Learned estimates of DFT results.

a NiTiO$_{3}$(0001) (R$\bar{3}$)/ZnTe(111)B (F$\bar{4}$3m) heterostructure was studied in ML-r2SCAN+rVV10 with HSE06 band edges, where its ΔE$_{v}$ (NiTiO$_{3}$ relative to ZnTe) equals -1.8 eV.
Sn solute in Cu at 700 K was studied in ML-r²SCAN, where its grain boundary segregation free energy equals -0.6 eV.
the (110) Co$_{4}$CuO$_{7}$ surface (#15) (from the bulk band edges) was studied in ML-r²SCAN, where its valence band maximum below the vacuum level equals 6.0 eV.
Within ML-r²SCAN, Pt$_{3}$Sb$_{4}$Sc$_{2}$ (#6) is found to have a B$_{0}$ of 107 GPa.
the (100) FeGePdRu surface (#11) was studied in ML-r²SCAN, where its adsorption energy E$_{ads}$ of F at the r2SCAN level equals -0.3 eV.
Within ML-r²SCAN, Al$_{2}$Ba$_{10}$Bi$_{7}$CaO$_{34}$Sb$_{3}$ (#19) is found to have a modulus of elasticity in shear of 59 GPa.
Within ML-r²SCAN, the (102) surface of K$_{2}$UO$_{4}$ (potassium uranate) (#121) (from the bulk band edges) is found to have a valence band maximum below the vacuum level of 4.9 eV.
Within ML-r²SCAN, Ga$_{2}$MgO$_{6}$Pd (#12) is found to have an electronic contribution to the dielectric constant of 4.7.
Sr$_{3}$P$_{2}$O$_{8}$(01$\bar{1}$2) (R$\bar{3}$m) on a GeO$_{2}$(101) (P4$_{2}$/mnm) substrate was studied in ML-r2SCAN+rVV10 (remark: this method failed a lab check), where its work per unit area to separate the interface into two free surfaces equals 1.1 J/m².
Si0.96875Sn0.03125/Si0.15625Ge0.84375 on GaAs(110) was studied in ML-HSE06 + spin-orbit coupling (remark: this method failed a lab check), where its ΔE$_{v}$ (Si$_{0.96875}$Sn$_{0.03125}$ relative to Si$_{0.15625}$Ge$_{0.84375}$) equals -0.4 eV.
Within ML-r2SCAN+rVV10 with HSE06 band edges, the TiN(100)/1L-WSSe (Se side down) contact (remark: this method failed a lab check) is found to have an n-type Schottky barrier height of 0.3 eV.
Within ML-r2SCAN+U, BiCdFeO$_{6}$ (#163) (T = 300 K) is found to have a κ$_{L}$ (isotopically pure) of 6 W m⁻¹ K⁻¹.